- BaAl2SiO3N2 (P212121): ML-r²SCAN largest effective transverse piezoelectric coefficient of a clamped film 0.19 C m⁻²
- CdAlAsSe (R3m), (11-20) surface, from the bulk band edges: ML-HSE EA 3.9 eV
- VOs (Pm-3m): ML-r²SCAN Debye characteristic temperature 424 K
- C3H3N3O2 (P21/c): ML-r²SCAN+rVV10 atomisation energy per atom 4.7 eV atom⁻¹